Estimates for ideal, clean interfaces

film of Pm-3m LaZn(110) on I41/amd HfSiO4(100)
functional: estimated r2SCAN+rVV10
remark: this method failed a lab check: work of separation
W_sep: 1.3 J m⁻²

film of Fm-3m BaF2(110) on Pm-3m Ca3SnO(110)
functional: estimated r2SCAN+rVV10
W_sep: 0.82 J m⁻²

film of Fm-3m Pt(100) on I4/mcm KN3(001)
functional: estimated r2SCAN+rVV10
remark: this method failed a lab check: work of separation
W_sep: 1.09 J m⁻²

film of P6422 TaSi2(0001) on P-3m1 PtS2(0001)
functional: estimated r2SCAN+rVV10
remark: this method failed a lab check: work of separation
W_sep: 1.14 J m⁻²

film of Fm-3m Ni(100) on Pnnm CrB4(101)
functional: estimated r2SCAN+rVV10
W_sep: 4.52 J m⁻²

film of Cmcm InVO4(010) on I41/a BaWO4(101)
functional: estimated r2SCAN+rVV10
W_sep: 0.46 J m⁻²

film of I4/mmm VNi3(001) on Fm-3m Co(111)
functional: estimated r2SCAN+rVV10
W_sep: 5.43 J m⁻²

film of Pmmn Ag3Sn(021) on P6/mmm YCu5(10-10)
functional: estimated r2SCAN+rVV10
W_sep: 2.31 J m⁻²

film of I4/mmm CaO2(001) on Cmcm Gd3NbO7(010)
functional: estimated r2SCAN+rVV10
W_sep: 1.04 J m⁻²

film of P-3m1 CaMg2As2(10-11) on Pnnm In4Se3(010)
functional: estimated r2SCAN+rVV10
W_sep: 0.37 J m⁻²

Hf(0001)/Al-terminated V2AlC(0001) interface
functional: estimated r2SCAN+rVV10
remark: this method has passed no lab check, and failed one on pairs that react
W_sep: 3.57 J m⁻²

film of Fm-3m RbI(110) on P2/c ScTaO4(010)
functional: estimated r2SCAN+rVV10
W_sep: 0.45 J m⁻²

film of P63/mmc WB2(0001) on Fm-3m VN(100)
functional: estimated r2SCAN+rVV10
W_sep: 3.36 J m⁻²

film of P63/mmc Ti3Al(10-10) on P4/nmm ZrSiS(001)
functional: estimated r2SCAN+rVV10
W_sep: 2.2 J m⁻²

Fd-3m HfW2(100) on Cmcm HfGe2(010)
functional: estimated r2SCAN+rVV10
W_sep: 4.74 J m⁻²

film of P-3m1 TiS2(0001) on Fm-3m SrF2(111)
functional: estimated r2SCAN+rVV10
W_sep: 0.28 J m⁻²